SrSn$_2$O$_3$ [Pcca], neutral O vacancy ($\mathrm{V_{O}}$), O-rich
functional: ML-r2SCAN+rVV10
formation enthalpy: 4.5 eV

Mo$_3$InRu [Cmcm], neutral Ru vacancy ($\mathrm{V_{Ru}}$), Ru-rich
functional: ML-r2SCAN
formation enthalpy: 2.1 eV

Na$_3$Ti$_6$Nb$_3$Ga$_2$O$_{22}$ [P-1], neutral Ti vacancy ($\mathrm{V_{Ti}}$), Ti-rich
functional: ML-r2SCAN+U
formation enthalpy: 4.6 eV

V$_3$Cr$_2$Sb$_2$Mo [Pmmm], neutral Mo vacancy ($\mathrm{Vac_{Mo}}$), Mo-rich
functional: ML-r2SCAN
formation enthalpy: 1.1 eV